# A fitted model's guesses for possibly hypothetical materials (not first-principles results)

We ran ML-r2SCAN+D3 on amorphous As24Ge11P65 (remark: a learned potential made the glass) and found that its estimated E$_g$ (without band tails) is 1.60 eV. When amorphous arsenic-tellurium-sulfur (28 at.% As, 47 at.% Te and 25 at.% S) is calculated with ML-hybrid DFT (HSE06) (remark: a learned potential made the glass), the estimated E$_g$ (without band tails) is 1.56 eV. We ran ML-DFT (r2SCAN) on amorphous Al-Si-La-O (cation ratio Al:Si:La = 60:28:12) (remark: a learned potential made the glass) and found that its estimated bandgap with tail states is 4.25 eV. When amorphous Si$_{23.2}$Sr$_{11.8}$La$_{7.2}$O$_{35.9}$N$_{22}$ is calculated with ML-DFT (r2SCAN) (remark: a learned potential made the glass), the estimated bandgap with tail states is 3.06 eV. When amorphous germanium-arsenic-tellurium-sulfur (3 at.% Ge, 42 at.% As, 47 at.% Te and 8 at.% S) is calculated with ML-r2SCAN+D3 (remark: a learned potential made the glass), the estimated E$_g$ (without band tails) is 1.09 eV. When amorphous silicon-arsenic-selenium-sulfur (12 at.% Si, 41 at.% As, 22 at.% Se and 25 at.% S) is calculated with ML-r2SCAN+D3 (remark: a learned potential made the glass), the estimated E$_g$ (without band tails) is 1.89 eV. We ran ML-DFT (r2SCAN) on amorphous Mg$_{28.7}$Ge$_{12.4}$La$_{3.1}$O$_{51.4}$N$_{4.5}$ (remark: a learned potential made the glass) and found that its estimated bandgap with tail states is 3.13 eV. We ran ML-hybrid DFT (HSE06) on amorphous Si69Ta27Sc4 oxide (remark: a learned potential made the glass) and found that its estimated bandgap with tail states is 5.22 eV. When amorphous La$_{18}$Ti$_{11.9}$Si$_{8.4}$O$_{49.3}$N$_{12.3}$ is calculated with ML-hybrid DFT (HSE06) (remark: a learned potential made the glass), the estimated bandgap with tail states is 3.79 eV. When amorphous Mg-Ge-Y-In-O (cation ratio Mg:Ge:Y:In = 52:26:15:7) is calculated with ML-hybrid DFT (HSE06) (remark: a learned potential made the glass), the estimated bandgap with tail states is 4.55 eV. We ran ML-hybrid DFT (HSE06) on amorphous Al-Ta-La-O (cation ratio Al:Ta:La = 36:35:29) (remark: a learned potential made the glass) and found that its estimated bandgap with tail states is 5.18 eV. When amorphous Si$_{19.6}$Y$_{12.1}$Al$_{7.4}$O$_{45.7}$N$_{15.2}$ is calculated with ML-hybrid DFT (HSE06) (remark: a learned potential made the glass), the estimated bandgap with tail states is 4.57 eV. When amorphous gallium-germanium-silicon-selenium (6 at.% Ga, 5 at.% Ge, 6 at.% Si and 83 at.% Se) is calculated with ML-hybrid DFT (HSE06) (remark: a learned potential made the glass), the estimated E$_g$ (without band tails) is 2.18 eV. We ran ML-DFT (r2SCAN) on amorphous Ge$_{20.9}$Al$_{14.7}$Ti$_{1.1}$O$_{57.6}$N$_{5.7}$ (remark: a learned potential made the glass) and found that its estimated bandgap with tail states is 3.10 eV. When amorphous gallium-germanium-selenium-sulfur (9 at.% Ga, 42 at.% Ge, 10 at.% Se and 39 at.% S) is calculated with ML-r2SCAN+D3 (remark: a learned potential made the glass), the estimated E$_g$ (without band tails) is 1.61 eV. When amorphous Si$_{20.7}$Ti$_{15.6}$O$_{45.9}$N$_{17.8}$ is calculated with ML-hybrid DFT (HSE06) (remark: a learned potential made the glass), the estimated bandgap with tail states is 3.02 eV. When amorphous germanium-antimony-selenium (27 at.% Ge, 4 at.% Sb and 69 at.% Se) is calculated with ML-hybrid DFT (HSE06) (remark: a learned potential made the glass), the estimated E$_g$ (without band tails) is 2.29 eV. When amorphous Y-Ti-Si-O (cation ratio Y:Ti:Si = 37:35:28) is calculated with ML-DFT (r2SCAN) (remark: a learned potential made the glass), the estimated bandgap with tail states is 3.34 eV. When amorphous Sc-doped SiO$_2$ (23 cation % Sc) is calculated with ML-hybrid DFT (HSE06) (remark: a learned potential made the glass), the estimated bandgap with tail states is 5.72 eV. We ran ML-DFT (r2SCAN) on amorphous As61Ti39 oxynitride with 40% N (remark: a learned potential made the glass) and found that its estimated bandgap with tail states is 1.88 eV. We ran ML-r2SCAN+D3 on amorphous germanium-arsenic-selenium (23 at.% Ge, 28 at.% As and 49 at.% Se) (remark: a learned potential made the glass) and found that its estimated E$_g$ (without band tails) is 1.54 eV. We ran ML-hybrid DFT (HSE06) on amorphous Si$_{22}$Mg$_{9.8}$Ta$_{7.4}$O$_{37.7}$N$_{23.1}$ (remark: a learned potential made the glass) and found that its estimated bandgap with tail states is 3.66 eV. When amorphous Mg$_{31.3}$Si$_{13.4}$O$_{49.8}$N$_{5.5}$ is calculated with ML-DFT (r2SCAN) (remark: a learned potential made the glass), the estimated bandgap with tail states is 3.31 eV. When amorphous germanium-silicon-selenium (24 at.% Ge, 6 at.% Si and 70 at.% Se) is calculated with ML-hybrid DFT (HSE06) (remark: a learned potential made the glass), the estimated E$_g$ (without band tails) is 2.39 eV. We ran ML-r2SCAN+D3 on amorphous germanium-selenium-sulfur (21 at.% Ge, 66 at.% Se and 13 at.% S) (remark: a learned potential made the glass) and found that its estimated E$_g$ (without band tails) is 1.86 eV. We ran ML-hybrid DFT (HSE06) on amorphous Si-Sc-Y-O (cation ratio Si:Sc:Y = 62:31:7) (remark: a learned potential made the glass) and found that its estimated bandgap with tail states is 5.67 eV. When amorphous As20Ge22Sb10S29Se19 is calculated with ML-r2SCAN+D3 (remark: a learned potential made the glass), the estimated E$_g$ (without band tails) is 1.60 eV. When amorphous Sc67As33 oxynitride with 24% N is calculated with ML-DFT (r2SCAN) (remark: a learned potential made the glass), the estimated bandgap with tail states is 2.96 eV. We ran ML-hybrid DFT (HSE06) on amorphous Si$_{22.8}$Ta$_{9.8}$O$_{62}$N$_{5.4}$ (remark: a learned potential made the glass) and found that its estimated bandgap with tail states is 4.13 eV. We ran ML-hybrid DFT (HSE06) on amorphous SbSe$_9$ (remark: a learned potential made the glass) and found that its estimated E$_g$ (without band tails) is 1.87 eV. We ran ML-r2SCAN+D3 on amorphous Si25As6Te69 (remark: a learned potential made the glass) and found that its estimated E$_g$ (without band tails) is 1.25 eV. We ran ML-hybrid DFT (HSE06) on amorphous Si91Al9 oxynitride with 30% N (remark: a learned potential made the glass) and found that its estimated bandgap with tail states is 4.85 eV.